{"compound": "bilayer Cd(OH)₂", "method": "ML-r2SCAN+rVV10", "remark": "this method failed a lab check", "work of separation [J/m²]": 0.549}